Machine-learning estimates for known or invented materials (not first-principles results)

With ML-r²SCAN shifted to the HSE06 gap + spin-orbit coupling, we obtain for orthorhombic NH<sub>4</sub>Cd<sub>2</sub>F<sub>5</sub> in Pnma a birefringence in the long-wavelength limit of 0.0090.

With ML-r²SCAN shifted to the HSE06 gap, we obtain for tetragonal In<sub>2</sub>MoO<sub>6</sub> in P4<sub>2</sub>/mnm a birefringence in the long-wavelength limit of 0.095.